Surrogate-model predictions

ML-predicted r2SCAN+rVV10 run on Imma BaAg2(112) on P6/mmm TaB2(10-12) finished: work of separation W_sep = 2.21 J/m^2
ML-predicted r2SCAN+rVV10 run on PbSb2O6 (10-12) with a SrMoO4 (001) overlayer finished: work of separation W_sep = 0.86 J/m^2
ML-predicted r2SCAN+rVV10 run on P-6m2 LiPd(10-10) on P63/mmc Co(10-11) finished: work of separation W_sep = 3.33 J/m^2
ML-predicted r2SCAN+rVV10 run on RbLaSe2 (0001) with a PdSb2 (111) overlayer (remark: this method failed a lab check: work of separation) finished: work of separation W_sep = 0.33 J/m^2
ML-predicted r2SCAN+rVV10 run on Ca2AsI (0001) with a CoGa3 (111) overlayer (remark: this method failed a lab check: work of separation) finished: work of separation W_sep = 0.45 J/m^2
ML-predicted r2SCAN+rVV10 run on BaS (100) with a BaMoO3 (100) overlayer (remark: this method failed a lab check: work of separation) finished: work of separation W_sep = 0.95 J/m^2
ML-predicted r2SCAN+rVV10 run on Mo2N (001) (anti-anatase structure) with a Co (0001) overlayer (remark: this method has passed no lab check, and failed one on pairs that react) finished: work of separation W_sep = 3.66 J/m^2
ML-predicted r2SCAN+rVV10 run on Pm-3m ThTe(100) on F-43m ZnS(110) (remark: this method failed a lab check: work of separation) finished: work of separation W_sep = 2.18 J/m^2
ML-predicted r2SCAN+rVV10 run on ZnO (10-10) with a Rh (110) overlayer (remark: this method failed a lab check: work of separation) finished: work of separation W_sep = 1.94 J/m^2
ML-predicted r2SCAN+rVV10 run on Pd2B (010) with a Hf5Te4 (110) overlayer finished: work of separation W_sep = 1.79 J/m^2
ML-predicted r2SCAN+rVV10 run on Fm-3m Rh2P(110) on Pbam Ru5Si3(110) finished: work of separation W_sep = 4.35 J/m^2
ML-predicted r2SCAN+rVV10 run on ZrN (100) with an Y5Si3 (10-10) overlayer finished: work of separation W_sep = 1.79 J/m^2
ML-predicted r2SCAN+rVV10 run on F-43m ScNiBi(110) on Pa-3 ZnSe2(110) finished: work of separation W_sep = 2.19 J/m^2
ML-predicted r2SCAN+rVV10 run on ScAuSn (100) with a TaN (10-10) (P-6m2) overlayer (remark: this method failed a lab check: work of separation) finished: work of separation W_sep = 1.41 J/m^2
ML-predicted r2SCAN+rVV10 run on Sr2Ru3O10 (10-1) with a PrHg (110) overlayer finished: work of separation W_sep = 4.55 J/m^2
ML-predicted r2SCAN+rVV10 run on V3B2 (201) with a LaS (100) overlayer finished: work of separation W_sep = 2.12 J/m^2
ML-predicted r2SCAN+rVV10 run on Co2MnSi (110) with a HfGe2 (010) overlayer finished: work of separation W_sep = 3.39 J/m^2
ML-predicted r2SCAN+rVV10 run on KCl (110) with a SrGa4 (112) overlayer (remark: this method failed a lab check: work of separation) finished: work of separation W_sep = 0.5 J/m^2
ML-predicted r2SCAN+rVV10 run on R-3 ZnGeO3(0001) on Fm-3m Ar(100) finished: work of separation W_sep = 0.16 J/m^2
ML-predicted r2SCAN+rVV10 run on GdScO3 (100) with a Co2MnSi (110) overlayer (remark: this method failed a lab check: work of separation) finished: work of separation W_sep = 1.63 J/m^2
ML-predicted r2SCAN+rVV10 run on WC (10-10) with a ZrSi (010) overlayer finished: work of separation W_sep = 3.76 J/m^2
ML-predicted r2SCAN+rVV10 run on PtS (001) with a Hf3Si2 (100) overlayer (remark: this method failed a lab check: work of separation) finished: work of separation W_sep = 2.82 J/m^2
ML-predicted r2SCAN+rVV10 run on Fd-3m Ge(100) on P31c Ge3N4(10-10) finished: work of separation W_sep = 2.3 J/m^2
ML-predicted r2SCAN+rVV10 run on RbLaS2 (10-11) with a Bi2O2Se (103) overlayer finished: work of separation W_sep = 0.86 J/m^2
ML-predicted r2SCAN+rVV10 run on YMg (100) with a V3B4 (001) overlayer finished: work of separation W_sep = 2.72 J/m^2
ML-predicted r2SCAN+rVV10 run on Fm-3m ThSe(100) on Fm-3m RbCl(100) (remark: this method failed a lab check: work of separation) finished: work of separation W_sep = 0.2 J/m^2
ML-predicted r2SCAN+rVV10 run on MnPt (101) with a Nb2C (100) overlayer finished: work of separation W_sep = 3.13 J/m^2
ML-predicted r2SCAN+rVV10 run on Fm-3m YSb(100) on Im-3m W(100) finished: work of separation W_sep = 3.57 J/m^2
ML-predicted r2SCAN+rVV10 run on La3TaO7 (100) with a TmAu (100) overlayer (remark: this method failed a lab check: work of separation) finished: work of separation W_sep = 1.39 J/m^2
ML-predicted r2SCAN+rVV10 run on MgI2 (0001) with a β-Co (110) overlayer (remark: this method failed a lab check: work of separation) finished: work of separation W_sep = 0.52 J/m^2
ML-predicted r2SCAN+rVV10 run on rhombohedral InSe (0001) with a NiGe (001) overlayer (remark: this method failed a lab check: work of separation) finished: work of separation W_sep = 0.37 J/m^2
ML-predicted r2SCAN+rVV10 run on Ag2GeS3 (010) with a trigonal Pr2O3 (0001) overlayer finished: work of separation W_sep = 1.04 J/m^2